Pt3P2Se8 (P-3m1, no. 164) by ML-r2SCAN+rVV10 (remark: without LO-TO splitting) → maximum zone-center phonon frequency (no LO-TO splitting) 583 cm-1
LiMgSb (P63mc, no. 186), (10-10) face, from the bulk band edges by ML-r²SCAN → ionization energy 3.5 eV
GaAlTeO6 (P-31c, no. 163) by ML-r²SCAN → average electron effective mass 0.3 mₑ
La6Y2Sb3As3 (P-1) by ML-HSE06 → predicted band gap 0.0 eV
Cu3Au (Pm-3m), (111) surface by ML-RPBE → ΔE_COOH* (RPBE) -0.1 eV
Ti2Pd3/ZnTe(110) Schottky junction by ML-r²SCAN → interfacial energy 0.5 J/m^2
YAg4Ga3(SO4)8 (C2/m, no. 12) by ML-r2SCANh → predicted band gap 4.5 eV
ZnGaAlO4 (Imma, no. 74) by ML-HSE06 → high-frequency dielectric constant 3.4